# Output of a DFT surrogate for materials that may not exist

When LuFeNiGe2 (No. 119) is calculated with ML-GGA-PBEsol, the estimated energy gap is 0.0 eV.